# Approximate values from a learned model for materials that may not exist

crystal & space group & case & method & remark & result \\
\hline
In$_{2}$SiO$_{3}$ & P1 & neutral vacancy on the O sublattice (V$_\text{O}$), O-rich & ML-r²SCAN & - & formation enthalpy 4.97 eV \\
junction between InGaP (In content 43.75%) and MgSTe (Te content 68.75%) (substrate: GaSb(110)) & - & - & ML-HSE06+SOC & this method failed a lab check & valence band lineup (In$_{0.4375}$Ga$_{0.5625}$P measured from MgS$_{0.3125}$Te$_{0.6875}$) 0.73 eV \\
Zr2Ta4Zn3C3 & C2/c & - & ML-r²SCAN & - & enthalpy of formation -0.59 eV/atom \\
MgAl$_{2}$SiP$_{4}$ & Cm & Sn on the Al site (Sn$_\text{Al}$) & ML-r2SCAN with HSE06 band edges & further charges may be stable & (1+/0) thermodynamic transition level above the valence band edge 1.97 eV \\
YZnInSe3 & Pnma & (111) surface, from the bulk band edges & ML-HSE06 & - & E$_{vac}$ − E$_{VBM}$ 5.09 eV \\
Yb contact to c-BN(110) & - & - & ML-r²SCAN & - & interface energy 2.48 J/m2 \\
Zr$_{3}$O & R$\bar{3}$c & - & ML-r²SCAN & - & bulk elastic modulus 141 GPa \\
Be2GeSe4 & Pnma & Ge on Se's site & ML-HSE06 & further charges may be stable & (1+/0) thermodynamic transition level above the valence band edge 1.00 eV \\
body-centered tetragonal In & - & single tin impurity atom & ML-r²SCAN & - & solution energy E$_{sol}$ (elemental solute reference) 0.41 eV \\
Ag$_{2}$CdGeTe$_{2}$Se$_{2}$ & C2 & N on the Se site (N$_\text{Se}$), growth conditions most conducive to defect formation & ML-r2SCAN+rVV10 with HSE06 band edges & further charges may be stable & midgap formation energy 2.94 eV \\
Sr$_{3}$B$_{2}$S$_{6}$ & Fdd2 & - & ML-r²SCAN & - & hole effective mass 2.14 mₑ \\
Yb$_{3}$Si$_{5}$(10$\bar{1}$0) deposited on Cu$_{2}$O(111) & - & - & ML-r2SCAN+rVV10 & this method failed a lab check & W$_{sep}$ 2.49 J/m2 \\
non-crystalline Nb$_{19.9}$Al$_{12.2}$O$_{67.9}$ & - & - & ML-r²SCAN & a learned potential made the glass & dielectric constant κ (static) 15.7 \\
Au(110)/1L SnO junction & - & - & ML-r2SCAN+rVV10 with HSE06 band edges & this method failed a lab check & electron barrier height 1.60 eV \\
Mg$_{2}$Ca$_{3}$Se$_{5}$ & I$\bar{4}$m2 & - & ML-r²SCAN & - & modulus of rigidity (G) 28.6 GPa \\
TiB on InGaAs2(001) & - & - & ML-r²SCAN & - & interface energy 1.05 J/m2 \\
amorphous Si71Al18Nb11 oxynitride with 11% N & - & - & ML-r²SCAN & a learned potential made the glass & form. energy -2.68 eV/atom \\
Ba$_{3}$C$_{20}$F$_{4}$ & Pmmm & - & ML-HSE06 & - & predicted bandgap 0.00 eV \\
ordered Hf$_{0.5}$Zr$_{0.5}$TaGe & P3m1 & - & ML-GGA-PBEsol & - & bulk elastic modulus 168 GPa \\
TiO$_{2}$(110) (P4$_{2}$/mnm) covered by LiI(100) & - & - & ML-r2SCAN+rVV10 with HSE06 band edges & - & valence band lineup (LiI measured from TiO$_{2}$) 2.02 eV \\
non-crystalline Si–Ta–O–N (18.8 at.% Si, 15.4 at.% Ta, 45.4 at.% O and 20.4 at.% N) & - & - & ML-r²SCAN & a learned potential made the glass & predicted band gap including tail states 2.46 eV \\
TiN(110)/1L MoSSe (Se side down) junction & - & - & ML-r2SCAN+rVV10 with HSE06 band edges & this method failed a lab check & electron barrier height 0.46 eV \\
P63/mmc Ti(10-10) on P-4m2 Si3Ge(110) [diamond structure (100)] & - & - & ML-r2SCAN+rVV10 with HSE06 band edges & this method failed a lab check & electron barrier height 0.37 eV \\
junction between YGaO$_{3}$ and SrSn$_{0.75}$Ti$_{0.25}$O$_{3}$ (substrate: Na$_{0.5}$Ag$_{0.5}$SbO$_{3}$(001)) & - & - & an ML model of a dielectric-dependent hybrid+SOC & this method failed a lab check & conduction band lineup (SrSn$_{0.75}$Ti$_{0.25}$O$_{3}$ measured from YGaO$_{3}$) -0.83 eV \\
ScSeO$_{4}$ (10$\bar{1}$) & Pc & from the bulk band edges & ML-HSE06 & - & E$_{vac}$ − E$_{VBM}$ 8.42 eV \\
MgNi$_{4}$O$_{5}$ & C2/m & - & ML-r2SCAN+U+rVV10 & - & enthalpy of formation -1.62 eV/atom \\
ordered RaInSn$_{0.5}$Ge$_{0.5}$F (20$\bar{1}$) & Pm & - & ML-r2SCAN+rVV10 & - & surface energy 0.63 J/m2 \\
non-crystalline B$_{26.8}$Y$_{13.2}$O$_{60}$ & - & - & ML-r2SCAN with HSE06's shift & a learned potential made the glass; this method failed a lab check & predicted Tauc gap 6.65 eV \\
ZnSnO$_{3}$(11$\bar{2}$0) with a VN(100) overlayer & - & - & ML-r2SCAN+rVV10 with HSE06 band edges & this method failed a lab check & electron barrier height -0.14 eV \\
P42/n Zr3Ge(110) on Fm-3m CeO2(110) & - & - & ML-r2SCAN+rVV10 with HSE06 band edges & this method failed a lab check & electron barrier height 0.66 eV \\
C$_{7}$H$_{8}$BrN & P2$_{1}$2$_{1}$2$_{1}$ & - & ML-r2SCAN+rVV10 & - & predicted bandgap 3.74 eV \\
Y$_{2}$HfGeSe$_{6}$ & I$\bar{4}$ & - & ML-r2SCAN+rVV10 & - & predicted bandgap 1.06 eV \\